Surrogate-model predictions

| compound | theory | remark | work of separation W$_{sep}$ [J m-2] |
|---|---|---|---|
| tetragonal Pd$_4$S(001) on fcc Th(100) | surrogate r2SCAN+rVV10 | - | 4.65 |
| P63/mmc Mg(10-10) on Pm-3m FeRh(110) | surrogate r2SCAN+rVV10 | - | 2.45 |
| Fm-3m Cu(110) on R-3m RbPrSe2(10-14) | surrogate r2SCAN+rVV10 | this method failed a lab check: work of separation | 1.03 |
| orthorhombic SrH$_2$(001) on rhombohedral YOF(0001) | surrogate r2SCAN+rVV10 | - | 0.71 |
| Immm RbO(011) on Pnma BaI2(001) | surrogate r2SCAN+rVV10 | - | 0.39 |
| rhombohedral YOF(01$\bar{1}$2) on orthorhombic Y$_3$TaO$_7$(110) | surrogate r2SCAN+rVV10 | - | 2.12 |
| rhombohedral Y$_2$C(0001) on tetragonal K$_2$UO$_4$(001) | surrogate r2SCAN+rVV10 | this method failed a lab check: work of separation | 1.28 |
| cubic YB$_{12}$(100) on cubic Xe(111) | surrogate r2SCAN+rVV10 | this method failed a lab check: work of separation | 0.22 |
| chalcopyrite AgAlTe$_2$(110) on trigonal Te(10$\bar{1}$0) | surrogate r2SCAN+rVV10 | - | 0.41 |
| hexagonal Ni$_3$N(0001) on NiAs-type RhTe(10$\bar{1}$0) | surrogate r2SCAN+rVV10 | - | 2.27 |
| tetragonal ZrSiS(001) on cubic HfRu(110) | surrogate r2SCAN+rVV10 | - | 2.01 |
| cubic HfW$_2$(111) on tetragonal TiAl$_3$(001) | surrogate r2SCAN+rVV10 | - | 4.99 |